Surrogate-model predictions

When rhombohedral Al₄C₃(0001) with a trigonal Sb₂Te(0001) overlayer is calculated with estimated r²SCAN+rVV10 (remark: this method failed a lab check: work of separation), the work of separation is 0.42 J/m^2.